Properties predicted by machine learning for materials that may not exist:

ML-r2SCAN run on ScGaO₃ (scandium gallium oxide) (space group Pbcn), at T = 300 K finished: monoisotopic lattice thermal conductivity = 9.6 W m-1 K-1
ML-r2SCAN+rVV10 run on PSbV (space group P2) finished: free-carrier plasma frequency = 1.42 eV
ML-r2SCAN run on Co-Sn compound Co₂Sn₅ (space group C2/c), (111̄) facet finished: γ_surf = 0.64 J/m2
ML-r2SCAN run on Hf₂TiVTe₂ (hafnium titanium vanadium telluride) (space group P4mm), (001) facet finished: work function = 3.95 eV
ML-HSE06 with spin-orbit coupling where it matters, over all directions run on strontium orthogermanate (space group I4/mmm), carriers: electrons finished: me* = 0.41 m_e
ML-r2SCAN run on ScNb₂Fe₁₅Sb₅ (scandium niobium iron antimonide) (space group P3̄m1) finished: formation energy per atom = -0.03 eV/atom
ML-HSE06 with spin–orbit coupling run on In₀.₆₂₅Al₀.₃₇₅As/In₀.₀₆₂₅Al₀.₃₁₂₅Ga₀.₆₂₅As₀.₁₂₅Sb₀.₈₇₅ on a (110) Ge substrate (remark: this method failed a lab check) finished: conduction band offset Ec(In₀.₀₆₂₅Al₀.₃₁₂₅Ga₀.₆₂₅As₀.₁₂₅Sb₀.₈₇₅) − Ec(In₀.₆₂₅Al₀.₃₇₅As) = 0.16 eV
ML-r2SCAN run on CaHf₃S₆ (calcium hafnium sulfide) (space group I4₁/amd), (001) facet finished: work function = 3.96 eV
ML-r2SCAN+rVV10 with HSE06 band edges run on ZrSiO₄(110) (I4₁/amd) contacted by Al(110) (Fm3̄m) (remark: this method failed a lab check) finished: Ec − EF at the interface = 1.27 eV
ML-r2SCAN+rVV10 with HSE06 band edges run on interface between Rh(001) and corundum-structured Al₂O₃(0001) finished: Ec − EF at the interface = 5.43 eV
ML-r2SCAN run on MgZnAl4O8 (space group F-43m) finished: formation energy per atom = -3.07 eV/atom
ML-r2SCAN+rVV10 with HSE06 band edges run on CrN(100) (Fm3̄m) contacted by MoP₂(111) (Cmc2₁) (remark: this method failed a lab check) finished: Ec − EF at the interface = 0.52 eV
ML-r2SCAN with hybrid band edges run on 4H-SiC channel with a Sm₀.₇Zr₀.₃ON₀.₄₃ dielectric (remark: a learned potential made the glass; this method failed a lab check; 4f levels left out) finished: conduction band offset Ec(Sm₀.₇Zr₀.₃O₁N₀.₄₃) − Ec(4H-SiC) = -0.24 eV
ML-r2SCAN run on F₁₂Ge₄KLi₂Na (space group C2/c) finished: me* = 1.51 m_e
ML-HSE06 run on LiCo₄GaO₈ (lithium cobalt gallium oxide) (space group F4̄3m) finished: estimated E_gap = 3.89 eV
ML-r2SCAN run on TiPd3In (space group P4/mmm), (110) surface finished: work function = 4.51 eV
ML-HSE06 run on BaFe₂Hf₆N₃Ta (space group C2/m) finished: estimated E_gap = 0.00 eV
ML-r2SCAN+rVV10 run on Sr(111) on Nb2O5(111) (B-type pentoxide structure) (remark: this method failed a lab check) finished: work of interfacial separation per unit area = 2.14 J/m2
ML-r2SCAN run on Al (space group Im-3m), dilute Bi solute finished: E_sol relative to the pure solute element = 1.87 eV
ML-r2SCAN run on LaRh4 (space group Imma), (100) surface finished: work function = 3.88 eV
ML-r2SCAN run on a-Si₀.₅₈Sr₀.₃₂Mg₀.₁O₁.₅₈ (remark: a learned potential made the glass) finished: static relative permittivity εr = 7.8
ML-RPBE run on Au₁₀Hf₇LiRhSb₂(111) slab (space group Fm3̄m) finished: DFT-RPBE adsorption energy E_ads of H = -0.32 eV
ML-r2SCAN+rVV10 run on PrAl₃O₆ (praseodymium aluminum oxide) (space group C2/c), (511̄) facet (remark: 4f levels left out) finished: VBM depth below vacuum = 6.78 eV
ML-r2SCAN run on film of PdGa₅ on AlGaN₂(0001) finished: γ_int = 1.00 J/m2
ML-r2SCAN run on Sc₂NiB₆ (scandium nickel boride) (space group Pbam) finished: intrinsic resistivity at 300 K = 31.3 μΩ·cm
ML-r2SCAN with HSE06 band edges run on F₂Sr₂Te (space group I4/mmm), interstitial fluorine (Fᵢ) (remark: further charges may be stable) finished: (0/−) defect level above the top of the valence band = 0.55 eV
ML-r2SCAN run on La-Zn-Ni compound LaZn₅Ni₂ (space group Immm) finished: estimated E_gap = 0.00 eV
ML-HSE06 run on CaLiCrSe₃ (calcium lithium chromium selenide) (space group P2₁/m) finished: estimated E_gap = 1.45 eV
ML-r2SCAN+D4 run on zirconium selenite (space group P2₁) finished: ε(0) = 10.6
ML-r2SCAN, from the Fermi surface run on ordered Sr₀.₅Ca₀.₅Al (space group Amm2) finished: directionally averaged Drude plasma energy = 3.35 eV
ML-r2SCAN run on ordered AlSb₀.₁₂₅P₀.₈₇₅ (space group F4̄3m), neutral missing phosphorus atom (V_P), P-rich conditions finished: defect formation energy = 4.18 eV
ML-r2SCAN and HSE06 run on O₄S₈Sr₃Y₆ (space group Fmm2) finished: ε(0) = 15.9